Estimates for ideal, clean interfaces

Calculations on Pt (100) (Fm-3m) covered by YB2 (10-11) (P6/mmm) with ML-predicted r2SCAN+rVV10 yield an interface separation energy of 4.61 J m⁻².

Calculations on AgAuF4 (112) (I4/mcm) covered by Ti (0001) (P6_3/mmc) with ML-predicted r2SCAN+rVV10 (remark: this method failed a lab check: work of separation) yield an interface separation energy of 6.93 J m⁻².

Calculations on a Pd (111) coating on LiAlO2 (100) (γ-LiAlO2 structure) with ML-predicted r2SCAN+rVV10 (remark: this method failed a lab check: a work of adhesion's change between two substrates) yield a work of interfacial separation per unit area of 0.73 J m⁻².

With ML-predicted r2SCAN+rVV10, we obtain for ScTaO4 (010) (P2/c) covered by W2C (010) (Pbcn) (remark: this method failed a lab check: work of separation) an interface separation energy of 2.77 J m⁻².

Calculations on Pm-3n Mo3Si(110) on I-42d CuGaSe2(110) with ML-predicted r2SCAN+rVV10 (remark: this method failed a lab check: work of separation) yield an interface separation energy of 2.82 J m⁻².

Calculations on I4mm BaSrTi2O6(100) [perovskite (110)] on R-3m NaInS2(10-14) with ML-predicted r2SCAN+rVV10 yield an interface separation energy of 0.64 J m⁻².

Calculations on Pm-3m HoHg(111) on R-3m RbLaS2(10-14) with ML-predicted r2SCAN+rVV10 (remark: this method failed a lab check: work of separation) yield an interface separation energy of 1.1 J m⁻².

With ML-predicted r2SCAN+rVV10, we obtain for P4/mmm K2PtCl4(201) on P-4m2 InGaAs2(100) [zincblende (110)] an interface separation energy of 0.28 J m⁻².

With ML-predicted r2SCAN+rVV10, we obtain for LiPd (10-11) (P-6m2) covered by Nb3Au (100) (Pm-3n) an interface separation energy of 3 J m⁻².

Calculations on W2C (010) (Pbcn) covered by Ir2Si (100) (Pnma) with ML-predicted r2SCAN+rVV10 yield an interface separation energy of 5.56 J m⁻².

With ML-predicted r2SCAN+rVV10, we obtain for Mo2GaC (0001) (P6_3/mmc) covered by VRh3 (110) (Pm-3m) an interface separation energy of 5.22 J m⁻².

Calculations on a La (001) coating on SrF2 (110) (fluorite structure) with ML-predicted r2SCAN+rVV10 (remark: this method failed a lab check: a work of adhesion's change between two substrates) yield a work of interfacial separation per unit area of 0.72 J m⁻².

With ML-predicted r2SCAN+rVV10, we obtain for Sr3V2O8 (0001) (R-3m) covered by WS2 (0001) (P6_3/mmc) an interface separation energy of 0.37 J m⁻².

Calculations on Ti (10-11) (P6_3/mmc) covered by PtAl (111) (P2_13) with ML-predicted r2SCAN+rVV10 yield an interface separation energy of 4.74 J m⁻².

Calculations on CaMoO4 (001) (I4_1/a) covered by Rb2S (110) (Fm-3m) with ML-predicted r2SCAN+rVV10 yield an interface separation energy of 0.48 J m⁻².

Calculations on MgCu2 (110) (Fd-3m) covered by PtCoO2 (0001) (R-3m) with ML-predicted r2SCAN+rVV10 yield an interface separation energy of 4.76 J m⁻².

Calculations on P-3m1 ZrTe2(0001) on Pm-3m YZn(100) with ML-predicted r2SCAN+rVV10 yield an interface separation energy of 1.85 J m⁻².

With ML-predicted r2SCAN+rVV10, we obtain for NbP (101) (I4_1md) covered by LaB6 (111) (Pm-3m) an interface separation energy of 1.82 J m⁻².

With ML-predicted r2SCAN+rVV10, we obtain for HfB2 (10-11) (P6/mmm) covered by Cu3Sn (021) (Pmmn) an interface separation energy of 2.84 J m⁻².

Calculations on Ca2AsI (0001) (R-3m) covered by Ru (10-10) (P6_3/mmc) with ML-predicted r2SCAN+rVV10 (remark: this method failed a lab check: work of separation) yield an interface separation energy of 0.77 J m⁻².

With ML-predicted r2SCAN+rVV10, we obtain for YCu5 (10-10) (P6/mmm) covered by HoTl (110) (Pm-3m) an interface separation energy of 2.51 J m⁻².

With ML-predicted r2SCAN+rVV10, we obtain for CrN (100) (Fm-3m) covered by InN (11-20) (P6_3mc) an interface separation energy of 1.68 J m⁻².

Calculations on La2O2Se (0001) (P-3m1) covered by Co2FeAl (111) (Fm-3m) with ML-predicted r2SCAN+rVV10 (remark: this method failed a lab check: work of separation) yield an interface separation energy of 2.38 J m⁻².

Calculations on ZnTe (110) (F-43m) covered by Nb3S4 (10-10) (P6_3/m) with ML-predicted r2SCAN+rVV10 (remark: this method failed a lab check: work of separation) yield an interface separation energy of 0.83 J m⁻².

With ML-predicted r2SCAN+rVV10, we obtain for Cmcm ScSi(111) on P-3m1 HfS2(0001) (remark: this method failed a lab check: work of separation) an interface separation energy of 0.7 J m⁻².

With ML-predicted r2SCAN+rVV10, we obtain for P21/m TaSe3(001) on Pm-3m ScF3(110) (remark: this method failed a lab check: work of separation) an interface separation energy of 0.25 J m⁻².

Calculations on Fm-3m Al(100) on I41/amd Zr9S2(001) with ML-predicted r2SCAN+rVV10 yield an interface separation energy of 3.56 J m⁻².

With ML-predicted r2SCAN+rVV10, we obtain for Bi2Te3 (0001) (R-3m) covered by TiIr3 (100) (Pm-3m) (remark: this method failed a lab check: work of separation) an interface separation energy of 2.03 J m⁻².

With ML-predicted r2SCAN+rVV10, we obtain for TlI (111) (Cmcm) covered by PdGe (111) (Pnma) (remark: this method failed a lab check: work of separation) an interface separation energy of 0.89 J m⁻².

Calculations on Pm-3m ScAl3(100) on P4/mmm FePt(001) with ML-predicted r2SCAN+rVV10 yield an interface separation energy of 3.92 J m⁻².

With ML-predicted r2SCAN+rVV10, we obtain for a Pd (111) coating on B-ended TiB2 (0001) (aluminium diboride structure) (remark: this method has passed no lab check, and failed one on pairs that react) a work of interfacial separation per unit area of 4.5 J m⁻².

With ML-predicted r2SCAN+rVV10, we obtain for P4/mbm Nb3Si2(100) on R-3m MgCN2(01-12) (remark: this method failed a lab check: work of separation) an interface separation energy of 1.28 J m⁻².